Rough figures, taken from calculations and perturbed at random

Crystal  Symmetry  System  Functional  Remark  Result
wurtzite GaN  -  1NN complex of the F-on-N substitution with C on the N sublattice  approximate HSE06  -  binding energy (attraction positive) for C_N(-1) + F_N(+2) → C_N–F_N(+1) 1.44 eV
HfO2  Pca21  N_O-Si_Hf complex  approximate HSE06  N_O–Si_Hf(+5) has rearranged away from the named sites; N_O–Si_Hf(+5) may not be converged; the host may rearrange around N_O(+5); N_O(+5) may not be converged  energy lowering upon pairing, N_O(+5) + Si_Hf(0) → N_O–Si_Hf(+5) 3.32 eV
α-Al2O3  -  single O interstitial as a nearest neighbour of the Si-on-Al substitution  approximate HSE06  -  energy lowering upon pairing, Si_Al(-1) + O_i(-2) → Si_Al–O_i(-3) 0.36 eV
β-Si3N4  -  C occupying one Si site and a single C atom replacing Si on neighbouring sites  approximate HSE06  -  pair binding energy (C_Si(0) + C_Si(+1) → C_Si–C_Si(+1)) 0.12 eV